ML-r²SCAN gives LaCu2Au4 (I4/mmm, tetragonal) a permittivity at 633 nm (ε1) of -7.9.
ML-r²SCAN predicts that YCoRu2C (P4/mmm) has a lowest plasma frequency of 2.92 eV.